Properties predicted by machine learning for materials that may not exist (not simulated directly):

According to ML-r2SCAN shifted to the HSE06 gap, Na2HSeSO5F3 [P21/c] has a n(0) of 1.54.